formula  symmetry  system  method  remark  result
Sr2NiTeO6  C2/m  -  ML-r2SCAN+U and HSE06  -  electronic contribution to the dielectric constant 3.79
Sc2CuAu3  P6/mmm, #191  neutral vacancy on the Cu sublattice, Cu-rich  ML-GGA-PBEsol  -  formation energy 0.71 eV
NiZnOSe  Cmcm, #63  -  ML-DD-RSH-CAM with spin-orbit coupling  -  estimated energy band gap 1.64 eV
Y13Mg2In6Ga  R-3m  -  ML-r²SCAN  -  shear modulus 34.7 GPa
a-Si15.8La12.2Al11.5O47.2N13.3  -  -  ML-r2SCAN with HSE06's shift  a learned potential made the glass; this method failed a lab check  estimated E_Tauc 4.84 eV
interface of AlP with GaP0.8125As0.1875 grown on AlP(110)  -  -  ML-HSE06 + spin-orbit coupling  this method failed a lab check  CBO (GaAs0.1875P0.8125 relative to AlP) 0.58 eV
Mn2Mo6Ir2O15  C2/m, #12  -  ML-r2SCAN+U  -  estimated energy band gap 1.09 eV
RbLiAc2S4  Cmcm, #63  -  ML-r2SCAN+rVV10  -  hole eff. mass 2.15 m_e